Values estimated by a neural network for known or invented materials.

At the ML-r²SCAN level, Ag as a dilute alloying solute in Y (space group Fm-3m) shows a heat of solution from its element of -0.09 eV.
According to ML-r²SCAN, Zn as a dilute alloying solute in fcc Cu has a heat of solution from its element of -0.26 eV.
According to ML-r²SCAN+rVV10, Sb as a dilute alloying solute in Bi (space group R-3m) has a heat of solution from its element of 0.09 eV.
According to ML-r²SCAN, In as a dilute alloying solute in bcc W has a heat of solution from its element of 1.98 eV.
At the ML-r²SCAN level, Si as a dilute alloying solute in Ti (space group P6_3/mmc) shows a heat of solution from its element of -1.37 eV.
According to ML-r²SCAN, a dilute Ga solute in Au (space group Fm-3m) has a heat of solution from its element of -0.22 eV.
At the ML-r²SCAN level, a dilute Au solute in Al (space group P6/mmm) shows a heat of solution from its element of -0.40 eV.
According to ML-r²SCAN, Ir as a dilute alloying solute in fcc Rh has a heat of solution from its element of -0.02 eV.
According to ML-r²SCAN, Fe as a dilute alloying solute in La (space group Fm-3m) has a heat of solution from its element of 1.13 eV.
According to ML-r²SCAN, La as a dilute alloying solute in Ni (space group P6_3/mmc) has a heat of solution from its element of 1.88 eV.
At the ML-r²SCAN level, Ru as a dilute alloying solute in ω-Hf shows a heat of solution from its element of 0.36 eV.
At the ML-r²SCAN level, Hf as a dilute alloying solute in Eu (space group Im-3m) shows a heat of solution from its element of 1.23 eV.